| crystal | symmetry | theory | E_onset (direct absorption, α = 1/μm) [eV] |
|---|---|---|---|
| KTiSi5H2N9 | P3m1 | ML-r2SCAN shifted to the HSE06 gap | 3.49 |
| CaGdAgSe3 | Pnma | ML-r2SCAN shifted to the HSE06 gap | 2.41 |
| CsRb₇Ca₈Br₁₆Cl₈ | R3 | ML-r2SCAN+rVV10 shifted to the HSE06 gap | 6.01 |
| Mg₄SeO₆ | R3̄c | ML-r2SCAN shifted to the HSE06 gap | 4.29 |
| Ba₄B₁₁O₂₀F | Cmc2₁ | ML-r2SCAN shifted to the HSE06 gap | 7.50 |
| FrCuCoO₂ (francium copper cobalt oxide) | I4̄m2 | ML-r2SCAN shifted to the HSE06 gap | 3.02 |
| Rb8OBr3F3 | P21/c | ML-r2SCAN+rVV10 shifted to the HSE06 gap | 3.08 |
| Lu₂GeO₅ | Pnnm | ML-r2SCAN shifted to the HSE06 gap | 5.61 |
| La₂YNpO₈ (lanthanum yttrium neptunium oxide) | Cmmm | ML-r2SCAN shifted to the HSE06 gap | 2.92 |
| Na4Te9Mo2O26 | Cmc21 | ML-r2SCAN shifted to the HSE06 gap | 3.87 |
| ordered In₀.₅Ga₀.₅F₂ | Pnma | ML-r2SCAN shifted to the HSE06 gap + SOC | 3.81 |
| Li4GeRuO6 | C2 | ML-r2SCAN shifted to the HSE06 gap | 1.90 |
| CsRh₃Se₅ (cesium rhodium selenide) | C2/m | ML-r2SCAN shifted to the HSE06 gap | 1.14 |
| Rb₂MnF₅ (rubidium manganese fluoride) | C2/c | ML-r2SCAN shifted to the HSE06 gap | 4.98 |
| ScAl₇Ga₈Te₁₆ (scandium aluminum gallium telluride) | P1 | ML-r2SCAN+rVV10 shifted to the HSE06 gap | 1.84 |
| BaBeGeO₄ | P31c | ML-r2SCAN shifted to the HSE06 gap | 6.28 |
| Ca₃CuNi₂(PO₄)₄ | C2/c | ML-r2SCAN+U shifted to the HSE06 gap | 4.26 |
| CuInBr₄ (copper indium bromide) | P4̄2c | ML-r2SCAN+rVV10 shifted to the HSE06 gap | 2.54 |
| KGaH4 | Pnma | ML-r2SCAN shifted to the HSE06 gap | 6.43 |
| Ag2Lu2Ti3O10 | I4/mmm | ML-r2SCAN shifted to the HSE06 gap | 3.72 |
| Yb2Be2SiO7 | P-421m | ML-r2SCAN shifted to the HSE06 gap | 4.42 |
| Na₅Li₃Ti₂Te₈ (sodium lithium titanium telluride) | C2/c | ML-r2SCAN shifted to the HSE06 gap | 1.91 |
| CaLuAgTe₂S | Cmcm | ML-r2SCAN+rVV10 shifted to the HSE06 gap | 2.07 |
| Cs₂Li₂TiO₄ (cesium lithium titanium oxide) | P1̄ | ML-r2SCAN shifted to the HSE06 gap | 5.95 |
| Tl₂MoC₂O₄S₅ | Pna2₁ | ML-r2SCAN shifted to the HSE06 gap | 2.61 |
| Sr₃Ti₄Nb₄O₂₁ (strontium titanium niobium oxide) | C2/c | ML-r2SCAN shifted to the HSE06 gap | 4.14 |
| Mg2Sc2S2IBr5 | P-1 | ML-r2SCAN+rVV10 shifted to the HSE06 gap | 3.43 |
| TiVBO₄ | Cmcm | ML-r2SCAN+U shifted to the HSE06 gap | 1.85 |
| RbNaThTe₂Se | C2 | ML-r2SCAN+rVV10 shifted to the HSE06 gap | 2.85 |
| AuPO₃ | P2₁/c | ML-r2SCAN+U shifted to the HSE06 gap | 3.61 |
| RaLu₂AmO₅ (radium lutetium americium oxide) | P4/nmm | ML-r2SCAN+U shifted to the HSE06 gap | 1.75 |
| Li2Bi2NpSe6 | C2/m | ML-r2SCAN+rVV10 shifted to the HSE06 gap | 2.04 |